Machine-learning estimates, not calculations

surrogate r2SCAN+rVV10 run on CoSi(111) deposited on HfTe2(0001) finished: work of separation per unit area = 1.17 J/m2
surrogate r2SCAN+rVV10 run on P42/mnm TaO2(100) on I41/a CaMoO4(112) (remark: this method failed a lab check: work of separation) finished: work of separation per unit area = 1.22 J/m2